Rough figures, taken from calculations and perturbed at random

When Cu_i carrying total charge +2 in HfO2 [P21/c] (monoclinic, unpaired electrons: 1) is calculated with approximate HSE06, the migration barrier (in all three dimensions) is 3.34 eV.